## TiMgLiO₄ [#95]
ML-r2SCAN, with HSE06's ε∞ results
static dielectric constant: 14.3

## Y₂Ge₂O₇ [#227]
ML-PBE0 results
static dielectric constant: 16.1

## Li₈Sn₂SbRhSe [#1]
ML-r2SCAN results
static dielectric constant: 20.5

## OsLiF₆ [#148]
ML-r2SCAN and HSE06 results
static dielectric constant: 5.20

## CaSrAs₂O₇ [#2]
ML-r2SCAN results
static dielectric constant: 9.9

## Tm2O3 [R-3c]
ML-PBEsol+U results
static dielectric constant: 14.5

## CrTePSe₄ [#5]
ML-HSE06+D3 results
static dielectric constant: 12.8

## WMoSc₄O₁₀ [#1]
ML-r2SCAN results
static dielectric constant: 20.3

## CrFe₂LuO₆ [#1]
ML-r2SCAN+U and HSE06 results
static dielectric constant: 17.8

## In₃O₄ [#12]
ML-r2SCANh results
static dielectric constant: 13.0

## BaMnRuO6 [P312]
ML-r2SCAN+U and HSE06 results
static dielectric constant: 18.0

## Sn₂Zn₂AsP₃ [#5]
ML-r2SCAN results
static dielectric constant: 13.4